ML estimates for real and hypothetical materials (not simulated directly):

## a-SiO₂/a-HfO₂ interface with U–Zr oxide interlayer (cation ratio 50:50)
ML-DFT-r2SCAN results
remark: a learned potential made the glass; this method failed a lab check; the HfO2 is largely crystalline
threshold shift: -0.174 V

## a-SiO₂/a-HfO₂ interface with Na–Gd oxide interlayer (cation ratio 75:25)
ML-DFT-r2SCAN results
remark: a learned potential made the glass; this method failed a lab check; the HfO2 is largely crystalline
threshold shift: -1.347 V

## amorphous SiO₂/HfO₂ interface with 3.6×10¹⁴ cations per cm² (50% P, 50% Ca) added as an oxide layer
ML-DFT-r2SCAN results
remark: a learned potential made the glass; this method failed a lab check; the HfO2 is largely crystalline
threshold shift: -0.572 V

## a-SiO₂/a-HfO₂ interface with Pa–Y oxide interlayer (cation ratio 50:50)
ML-DFT-r2SCAN results
remark: a learned potential made the glass; this method failed a lab check; the HfO2 is largely crystalline
threshold shift: -0.200 V

## a-SiO₂/a-HfO₂ interface with Tb–Te oxide interlayer (cation ratio 75:25)
ML-DFT-r2SCAN results
remark: a learned potential made the glass; this method failed a lab check; the HfO2 is largely crystalline
threshold shift: -0.435 V

## a-SiO₂/a-HfO₂ interface with Be–B oxide interlayer (cation ratio 50:50)
ML-DFT-r2SCAN results
remark: a learned potential made the glass; this method failed a lab check; the HfO2 is largely crystalline
threshold shift: 0.025 V

## amorphous SiO2/HfO2 with an oxide layer of 75% Y and 25% W
ML-DFT-r2SCAN results
remark: a learned potential made the glass; this method failed a lab check; the HfO2 is largely crystalline
threshold shift: -0.298 V

## a-SiO₂/a-HfO₂ interface with Sc–Tc oxide interlayer (cation ratio 75:25)
ML-DFT-r2SCAN results
remark: a learned potential made the glass; this method failed a lab check; the HfO2 is largely crystalline
threshold shift: -0.215 V

## amorphous SiO2/HfO2 with an oxide layer of 75% Ti and 25% Po
ML-DFT-r2SCAN results
remark: a learned potential made the glass; this method failed a lab check; the HfO2 is largely crystalline
threshold shift: -0.568 V

## a-SiO₂/a-HfO₂ interface with Tb–Na oxide interlayer (cation ratio 75:25)
ML-DFT-r2SCAN results
remark: a learned potential made the glass; this method failed a lab check; the HfO2 is largely crystalline
threshold shift: -0.822 V

## a-SiO₂/a-HfO₂ interface with Pr–Lu oxide interlayer (cation ratio 75:25)
ML-DFT-r2SCAN results
remark: a learned potential made the glass; this method failed a lab check; the HfO2 is largely crystalline
threshold shift: -0.523 V

## a-SiO₂/a-HfO₂ interface with Pa–W oxide interlayer (cation ratio 75:25)
ML-DFT-r2SCAN results
remark: a learned potential made the glass; this method failed a lab check; the HfO2 is largely crystalline
threshold shift: -0.237 V

## a-SiO₂/a-HfO₂ interface with Gd–Ga oxide interlayer (cation ratio 75:25)
ML-DFT-r2SCAN results
remark: a learned potential made the glass; this method failed a lab check; the HfO2 is largely crystalline
threshold shift: -0.345 V

## a-SiO₂/a-HfO₂ interface with Nd–Sc oxide interlayer (cation ratio 75:25)
ML-DFT-r2SCAN results
remark: a learned potential made the glass; this method failed a lab check; the HfO2 is largely crystalline
threshold shift: -0.492 V

## a-SiO₂/a-HfO₂ interface with Dy–C oxide interlayer (cation ratio 75:25)
ML-DFT-r2SCAN results
remark: a learned potential made the glass; this method failed a lab check; the HfO2 is largely crystalline
threshold shift: -0.379 V

## a-SiO₂/a-HfO₂ interface with Mo–La oxide interlayer (cation ratio 50:50)
ML-DFT-r2SCAN results
remark: a learned potential made the glass; this method failed a lab check; the HfO2 is largely crystalline
threshold shift: -0.439 V

## amorphous SiO2/HfO2 with an oxide layer of Nb
ML-DFT-r2SCAN results
remark: a learned potential made the glass; this method failed a lab check; the HfO2 is largely crystalline
threshold shift: -0.238 V

## a-SiO₂/a-HfO₂ interface with Tb–Li oxide interlayer (cation ratio 75:25)
ML-DFT-r2SCAN results
remark: a learned potential made the glass; this method failed a lab check; the HfO2 is largely crystalline
threshold shift: -0.589 V

## amorphous SiO2/HfO2 with an oxide layer of 75% Ag and 25% Ti
ML-DFT-r2SCAN results
remark: a learned potential made the glass; this method failed a lab check; the HfO2 is largely crystalline
threshold shift: -0.859 V

## a-SiO₂/a-HfO₂ interface with Gd–Lu oxide interlayer (cation ratio 75:25)
ML-DFT-r2SCAN results
remark: a learned potential made the glass; this method failed a lab check; the HfO2 is largely crystalline
threshold shift: -0.395 V

## amorphous SiO2/HfO2 with an oxide layer of Nd
ML-DFT-r2SCAN results
remark: a learned potential made the glass; this method failed a lab check; the HfO2 is largely crystalline
threshold shift: -0.574 V

## a-SiO₂/a-HfO₂ interface with Nb–La oxide interlayer (cation ratio 75:25)
ML-DFT-r2SCAN results
remark: a learned potential made the glass; this method failed a lab check; the HfO2 is largely crystalline
threshold shift: -0.280 V

## a-SiO₂/a-HfO₂ interface with Eu–P oxide interlayer (cation ratio 75:25)
ML-DFT-r2SCAN results
remark: a learned potential made the glass; this method failed a lab check; the HfO2 is largely crystalline
threshold shift: -0.417 V

## a-SiO₂/a-HfO₂ interface with Ba–Sn oxide interlayer (cation ratio 50:50)
ML-DFT-r2SCAN results
remark: a learned potential made the glass; this method failed a lab check; the HfO2 is largely crystalline
threshold shift: -0.796 V

## a-SiO₂/a-HfO₂ interface with Sn–B oxide interlayer (cation ratio 75:25)
ML-DFT-r2SCAN results
remark: a learned potential made the glass; this method failed a lab check; the HfO2 is largely crystalline
threshold shift: -0.041 V

## a-SiO₂/a-HfO₂ interface with Ga–La oxide interlayer (cation ratio 50:50)
ML-DFT-r2SCAN results
remark: a learned potential made the glass; this method failed a lab check; the HfO2 is largely crystalline
threshold shift: -0.357 V

## amorphous SiO2/HfO2 with an oxide layer of 75% Ti and 25% Na
ML-DFT-r2SCAN results
remark: a learned potential made the glass; this method failed a lab check; the HfO2 is largely crystalline
threshold shift: -0.597 V

## a-SiO₂/a-HfO₂ interface with Sr–Ag oxide interlayer (cation ratio 75:25)
ML-DFT-r2SCAN results
remark: a learned potential made the glass; this method failed a lab check; the HfO2 is largely crystalline
threshold shift: -1.247 V

## a-SiO₂/a-HfO₂ interface with Pa–Rb oxide interlayer (cation ratio 75:25)
ML-DFT-r2SCAN results
remark: a learned potential made the glass; this method failed a lab check; the HfO2 is largely crystalline
threshold shift: -0.600 V

## a-SiO₂/a-HfO₂ interface with Ac–Ge oxide interlayer (cation ratio 50:50)
ML-DFT-r2SCAN results
remark: a learned potential made the glass; this method failed a lab check; the HfO2 is largely crystalline
threshold shift: -0.412 V

## amorphous SiO₂/HfO₂ gate stack with AcO_x dipole layer
ML-DFT-r2SCAN results
remark: a learned potential made the glass; this method failed a lab check; the HfO2 is largely crystalline
threshold shift: -0.599 V

## amorphous SiO2/HfO2 with an oxide layer of 75% Ho and 25% Ag
ML-DFT-r2SCAN results
remark: a learned potential made the glass; this method failed a lab check; the HfO2 is largely crystalline
threshold shift: -0.659 V